Surrogate-model predictions

| compound | space group | case | theory | result |
|---|---|---|---|---|
| m-HfO2 | - | La_Hf–O_i pair | ML-predicted DFT-HSE06 | pairing energy for neutral pair from neutral constituents (> 0 is attractive) 1.09 eV |
| 4H-SiC | - | C_Si–Mn_Si pair | ML-predicted DFT-HSE06 | pairing energy for EF at the VBM (> 0 is attractive) 0.28 eV |
| wurtzite AlN | P63mc | B_Al–Fe_i pair | surrogate DFT-HSE06 | pairing energy for B_Al⁰ + Fe_i⁺² ⇌ (B_Al–Fe_i)⁺² (> 0 is attractive) 1.35 eV |